Surrogate-model predictions

[ML-estimated HSE06] baddeleyite-type HfO2, Ag_Hf-La_Hf pair (remark: shallow levels aren't counted): ε(+1/0) above the valence band maximum = 0.39 eV
[ML-r2SCAN] 4H-SiC, Mn substituting Si and migrating via a Si vacancy [-1]: activation energy for migration = 4.13 eV
[ML-HSE06] sapphire (Al2O3), Li substituting for Al next to the Si-on-O substitution (remark: shallow levels aren't counted): transition level below conduction band (+3/+2) = 5.82 eV
[ML-predicted HSE06] β-Ga2O3, one Ge atom in place of a host Ga atom adjacent to C at a site normally held by O: complex binding energy, C_O(+4) + Ge_Ga(+1) → C_O–Ge_Ga(+5) = -1.06 eV
[ML-predicted HSE06] wurtzite AlN, substitutional La on the Al sublattice beside Fe on the Al site: binding energy for all-neutral constituents = 0.2 eV
[ML-HSE06] diamond cubic Si in Fd-3m, Ag_Si-Bi_Si complex: binding energy of the complex formed via Ag_Si(0) + Bi_Si(+1) → Ag_Si–Bi_Si(+1) = 0.38 eV
[estimated HSE06] monoclinic zirconium(IV) oxide in P21/c, pair made of the nickel interstitial and the vanadium interstitial (remark: shallow levels aren't counted): (+4/+3) transition level above the valence band = 1.98 eV